Estimates, from a fitted model

ML-estimated formation enthalpy [eV/atom]
P-1 BaAs2F12: -2.7
Tl2Co3F15: -2.0
Al2FeGe: -0.25
Bi(NO3)3: -0.43
Ta3Pb: 0.02
Sm2Ru2S7: -1.3
Ca3CoO: -1.2
La0.4Ce0.6Sn3: -0.61
P4/mmm Rb2PdCl4: -1.6
SrSiF6: -3.8
Tm2Ir3Cl2O8: -1.9
P1.17As0.83: -0.03
Sr2S6: -1.3
Yb3Ru2Pt: -0.59
Ba4Cd3Ga8O19: -2.3
CeGeRu2: -0.62